formula  space group  theory  result
cubic Al3Ir20B6  Fm-3m  ML-r2SCAN  interband ε2 (2 eV) 25.5
tetragonal Be2La2GeO7  P-4m2  ML-r2SCAN  vibrational free energy (600 K) -23 meV/atom
triclinic AuLa6S4I2N3  P1  ML-r2SCAN+SOC  r2SCAN gap with the coupling 1.71 eV
monoclinic PtPdTi  C2  ML-r2SCAN  highest plasma frequency 3.76 eV